Co3TiO5 in P21, No. 4, interstitial Si (Si_i) by ML-r2SCAN, against HSE06's band edges -> defect's deepest level, from the nearer band edge 1.3 eV
Ga7LuO12 in P-1, interstitial Al by ML-r2SCAN, against HSE06's band edges -> defect's deepest level, from the nearer band edge 0.9 eV
AgAuSc2O4 in Pmmn, No. 59, substitutional N on the O site (NO) by ML-r2SCAN, against HSE06's band edges -> defect's deepest level, from the nearer band edge 0.6 eV
AgInSnSe4 in I-4, No. 82, substitutional Cd on the In site (CdIn) by ML-r2SCAN, against HSE06's band edges -> defect's deepest level, from the nearer band edge 0.26 eV
FeGeSi30 in P1, No. 1, interstitial Mg (Mg_i) by ML-r2SCAN, against HSE06's band edges -> defect's deepest level, from the nearer band edge 0.44 eV
barium oxide (BaO) in Fm-3m, No. 225, interstitial As (As_i) by ML-r2SCAN, against HSE06's band edges -> defect's deepest level, from the nearer band edge 1.5 eV
calcium chromate (CaCrO4) in C2/m, No. 12, interstitial N (N_i) by ML-r2SCAN, against HSE06's band edges -> defect's deepest level, from the nearer band edge 1.7 eV
Ca4GeN4 in P21/c, No. 14, interstitial H (H_i) by ML-r2SCAN, against HSE06's band edges -> defect's deepest level, from the nearer band edge 0.46 eV
InGaP2 in I-42d, No. 122, substitutional Ge on the P site (GeP) by ML-r2SCAN+rVV10, against HSE06's band edges -> defect's deepest level, from the nearer band edge 0.46 eV
indium nitride (InN) in P63mc, No. 186, substitutional Fe on the In site (FeIn) by ML-r2SCAN, against HSE06's band edges -> defect's deepest level, from the nearer band edge 0.20 eV
ZnP3Cl2 in P2, No. 3, substitutional Ga on the P site (GaP) by ML-r2SCAN+rVV10, against HSE06's band edges -> defect's deepest level, from the nearer band edge 1.0 eV
InAl2P3 in Cmc21, No. 36, substitutional Mn on the Al site (MnAl) by ML-r2SCAN, against HSE06's band edges -> defect's deepest level, from the nearer band edge 0.8 eV